Estimated by a model fitted to DFT

formula & functional & remark & result \\
\hline
Fd-3m LiZn(111) on P63/mmc Pt2B(0001) & ML-estimated r2SCAN+rVV10 & - & interface separation energy 2.73 J/m² \\
CrI$_3$(0001) deposited on RbErO$_2$(0001) & ML-estimated r2SCAN+rVV10 & - & interface separation energy 0.28 J/m² \\
Ia-3 Tm2O3(110) on P42/nmc HfO2(100) & ML-estimated r2SCAN+rVV10 & - & interface separation energy 3.03 J/m² \\
Hf(0001)/lithium niobate-structured LiNbO$_3$(11−20) stack & ML-estimated r2SCAN+rVV10 & this method failed a lab check: a work of adhesion's change between two substrates & work of interfacial separation per unit area 2.78 J/m² \\
Im-3m V(100) on R-3m KTbS2(10-14) & ML-estimated r2SCAN+rVV10 & this method failed a lab check: work of separation & interface separation energy 1.93 J/m² \\
P6/mmm SrAg5(0001) on Fm-3m NdSe(100) & ML-estimated r2SCAN+rVV10 & - & interface separation energy 1.22 J/m² \\
ScAl$_3$(111) deposited on Ir$_2$P(111) & ML-estimated r2SCAN+rVV10 & - & interface separation energy 3.72 J/m² \\
ScSe(100) deposited on Cu$_3$TaSe$_4$(100) & ML-estimated r2SCAN+rVV10 & this method failed a lab check: work of separation & interface separation energy 1.19 J/m² \\
Nb$_3$S$_4$(11-20) deposited on NiSi$_2$(111) & ML-estimated r2SCAN+rVV10 & - & interface separation energy 0.98 J/m² \\
I4/mmm Pt2Si(100) on I-42d CdGeAs2(100) & ML-estimated r2SCAN+rVV10 & this method failed a lab check: work of separation & interface separation energy 1.82 J/m² \\
ZrC(100) deposited on Nb$_3$S$_4$(11-20) & ML-estimated r2SCAN+rVV10 & - & interface separation energy 1.4 J/m² \\
Gd$_3$BiO$_3$(100) deposited on SrZnF$_4$(001) & ML-estimated r2SCAN+rVV10 & - & interface separation energy 1.2 J/m² \\
Im-3m Li(110) on Fm-3m BaSe(100) & ML-estimated r2SCAN+rVV10 & this method failed a lab check: work of separation & interface separation energy 0.49 J/m² \\
Pmn21 Cu2CdSiSe4(010) on P-3m1 MgBr2(0001) & ML-estimated r2SCAN+rVV10 & - & interface separation energy 0.2 J/m² \\
NiAl(110) on W2C(111) (ζ-Fe2N structure) & ML-estimated r2SCAN+rVV10 & this method has passed no lab check, and failed one on pairs that react & work of interfacial separation per unit area 3.09 J/m² \\
NbAs(103) deposited on FePt(001) & ML-estimated r2SCAN+rVV10 & - & interface separation energy 3.31 J/m² \\